Output of a DFT surrogate for real and hypothetical materials (not first-principles results)

tin disulfide in Pnnm, (120) slab by ML-r2SCAN => adsorption energy of N by r2SCAN 1.85 eV
Li4LaGe2 in P42/mnm, (301) surface by an ML model of the study of adsorption in HSE06+D4 (starting from r2SCAN's structures) => adsorption energy of H by HSE06+D4 -0.65 eV
cubic Laves phase ZrNi2, (100) slab by ML-BEEF-vdW, on RPBE's structures => adsorption energy of H by BEEF-vdW -0.72 eV
Ir8Ga8I in C2/m, (001) surface by ML-RPBE => adsorption energy of O by RPBE 1.54 eV
TlFeO3 in Pnma, (101) surface by an ML model of the study of adsorption in HSE06+D4 (starting from r2SCAN+rVV10's structures) => adsorption energy of H by HSE06+D4 -1.68 eV
Sn4Se9 in Pca21, (010) slab by ML-RPBE => adsorption energy of CO by RPBE -0.12 eV
Pt3Te2Se6 in R-3, (10-11) slab by ML-RPBE => adsorption energy of C by RPBE 3.83 eV
Ag2MgPbSe4 in I-4, (100) slab by an ML model of the study of adsorption in HSE06 (starting from r2SCAN+rVV10's structures) => adsorption energy of O by HSE06 1.60 eV